These calculated values have been blurred a little, so none is exact

{"compound": "GaN", "system": "Zn-C pair (Zn(Ga)–C(Ga))", "method": "approximate hybrid DFT (HSE06)", "association energy (C(Ga)[+1] + Zn(Ga)[0] ⇌ (C(Ga)-Zn(Ga))[+1], > 0 is attractive) [eV]": 0.88}
{"compound": "4H-SiC", "space_group": "P63mc", "system": "Cl on C's site next to Sc on Si's site", "method": "approximate hybrid DFT (HSE06)", "ε(0/+1) − Ev [eV]": 2.4}
{"compound": "beta-Ga2O3", "space_group": "C2/m", "system": "Li on Ga's site next to Zn on Ga's site", "method": "approximate hybrid DFT (HSE06)", "ε(-1/0) − Ev [eV]": 1.54}
{"compound": "HfO2", "space_group": "Pca21", "system": "Sr on Hf's site next to interstitial H", "method": "approximate hybrid DFT (HSE06)", "remark": "the host may rearrange around Sr_Hf–H_i(+2); the host may rearrange around Sr_Hf(+1)", "association energy (Sr(Hf)[+1] + H(i)[+1] ⇌ (Sr(Hf)-H(i))[+2], > 0 is attractive) [eV]": 0.22}
{"compound": "beta-N4Si3", "system": "O-C pair (O(i)–C(Si))", "method": "approximate hybrid DFT (HSE06)", "remark": "C_Si–O_i can rearrange into a lower defect; the host may rearrange around O_i(-2)", "association energy (C(Si)[0] + O(i)[-2] ⇌ (C(Si)-O(i))[-2], > 0 is attractive) [eV]": 1.25}
{"compound": "sapphire (Al2O3)", "system": "O-Ge pair (O(i)–Ge(Al))", "method": "approximate hybrid DFT (HSE06)", "association energy (Ge(Al)[+1] + O(i)[0] ⇌ (Ge(Al)-O(i))[+1], > 0 is attractive) [eV]": -0.4}
{"compound": "wurtzite AlN", "space_group": "P63mc", "system": "B on Al's site next to Ca on Al's site", "method": "approximate hybrid DFT (HSE06)", "association energy (B(Al)[0] + Ca(Al)[0] ⇌ (B(Al)-Ca(Al))[0], > 0 is attractive) [eV]": 0.88}
{"compound": "GaP", "system": "Ga-vacancy-assisted migration of Ga-site Sc, q = -3", "method": "approximate DFT (r2SCAN)", "migration barrier for 3D diffusion [eV]": 2.19}
{"compound": "HfO4Zr", "space_group": "Pc, monoclinic", "system": "Ta-F pair (Ta(Hf)–F(O)), an ordered alloy", "method": "approximate hybrid DFT (HSE06)", "Ec − ε(+1/+2) [eV]": 1.08}
{"compound": "GaInO4Zn", "space_group": "P2/m, monoclinic", "system": "Sn-Hf pair (Sn(In)–Hf(In)), an ordered alloy", "method": "approximate hybrid DFT (HSE06)", "association energy (Fermi energy at the conduction band edge, > 0 is attractive) [eV]": -0.15}
{"compound": "CuAu-I ordered As2GaIn", "system": "Zn-C pair (Zn(Ga)–C(As)), an ordered alloy", "method": "approximate hybrid DFT (HSE06)", "association energy (neutral pair from neutral constituents, > 0 is attractive) [eV]": -0.57}
{"compound": "alpha-quartz O2Si", "system": "Li-B pair (Li(i)–B(Si))", "method": "approximate hybrid DFT (HSE06)", "remark": "the host may rearrange around B_Si–Li_i(-2); some electrons of B_Si–Li_i(-2) may be the host's own; B_Si–Li_i(-2) may not be converged", "ε(-2/0) − Ev [eV]": 7.95}
{"compound": "AsGa", "system": "O-Be pair (O(As)–Be(Ga))", "method": "approximate hybrid DFT (HSE06)", "association energy (Be(Ga)[-1] + O(As)[+1] ⇌ (Be(Ga)-O(As))[0], > 0 is attractive) [eV]": 0.12}
{"compound": "monoclinic O2Zr", "space_group": "P21/c, monoclinic", "system": "vacancy-Ge pair (V(Zr)–Ge(Zr))", "method": "approximate hybrid DFT (HSE06)", "remark": "the host may rearrange around Ge_Zr–v_Zr(0); the host may rearrange around v_Zr(0); v_Zr can rearrange into a lower defect", "association energy (Ge(Zr)[0] + V(Zr)[0] ⇌ (Ge(Zr)-V(Zr))[0], > 0 is attractive) [eV]": 0.75}
{"compound": "cubic O3Y2", "system": "vacancy-N pair (V(O)–N(O))", "method": "approximate hybrid DFT (HSE06)", "remark": "N_O–v_O(+6) has rearranged away from the named sites; N_O–v_O(+6) may not be converged; N_O–v_O(+5) may not be converged", "Ec − ε(+5/+6) [eV]": 5.61}
{"compound": "Si", "system": "C-B pair (C(Si)–B(Si))", "method": "approximate hybrid DFT (HSE06)", "association energy (neutral pair from neutral constituents, > 0 is attractive) [eV]": -0.4}
{"compound": "CdTe", "system": "P-Ag pair (P(Te)–Ag(Cd))", "method": "approximate hybrid DFT (HSE06)", "association energy (Ag(Cd)[0] + P(Te)[-1] ⇌ (Ag(Cd)-P(Te))[-1], > 0 is attractive) [eV]": -0.04}
{"compound": "Ge", "system": "S-Ga pair (S(Ge)–Ga(Ge))", "method": "approximate hybrid DFT (HSE06)", "association energy (Ga(Ge)[-1] + S(Ge)[+1] ⇌ (Ga(Ge)-S(Ge))[0], > 0 is attractive) [eV]": 0.85}
{"compound": "zinc-blende GeSi", "system": "H-C pair (H(i)–C(Si)), an ordered alloy", "method": "approximate hybrid DFT (HSE06)", "remark": "C_Si–H_i can rearrange into a lower defect; C_Si(0) can rearrange into a lower defect", "association energy (C(Si)[0] + H(i)[0] ⇌ (C(Si)-H(i))[0], > 0 is attractive) [eV]": 1.57}
{"compound": "MoS2", "space_group": "P63/mmc", "system": "B migration by the interstitial mechanism, bulk 2H, charge -1", "method": "approximate DFT (r2SCAN)", "barrier to migration along the (0 0 1) plane [eV]": 0.83}
{"compound": "rhombohedral FOY", "system": "Br diffusing interstitially, q = +1", "method": "approximate DFT (r2SCAN)", "migration barrier for 3D diffusion [eV]": 1.77}
{"compound": "bixbyite In2O3", "system": "Cu diffusing interstitially, q = +1", "method": "approximate DFT (r2SCAN)", "migration barrier for 3D diffusion [eV]": 0.83}